Estimates, from a fitted model

Columns: ML-estimated hardness [gigapascals]; ML-estimated atomic volume [Å³]; ML-estimated Debye temperature [K]; ML-estimated formation enthalpy [eV/atom]; ML-estimated thermal conductivity [W/(m K)]
ZnCO$_{2}$ 4.02 12.6 349 -1.35 3.54
BCo$_{3}$Nd 6.6 12.8 347 -0.31 16.1
Ir$_{7}$Mg$_{3}$ 6.2 15.8 277 -0.22 14.5
Ta$_{3}$Co$_{0.9792}$Ni$_{0.0408}$S$_{6}$ 6.7 17.1 307 -1.12 3.48
K$_{0.9}$Cs$_{0.1}$ 0.129 79 78.6 -0.02 51
CoC$_{2}$ 21.1 8.3 743 0.29 37.2
BSnPt2 6.1 14.9 234 -0.38 23.7
GdNbGa$_{2}$O$_{7}$ 8.0 12.3 431 -2.80 1.77